Within ML-r²SCAN+rVV10, the Zr-terminated aluminium diboride-structured ZrB2 (0001)–Pb (111) interface (remark: this method failed a lab check) is found to have a work of interfacial separation per unit area of 2.66 J/m².
YCu5 on ZnO(10-10) was studied in ML-r²SCAN, where its interfacial energy equals -1.36 J/m².
Within ML-r²SCAN+U, mercury(II) chromate in Cmcm, No. 63 is found to have an incompressibility of 47.3 GPa.
Within ML-r²SCAN+U and HSE06, AgAlV2Se7 in P-1, No. 2 is found to have an electronic part of the relative permittivity (ε_el) of 9.5.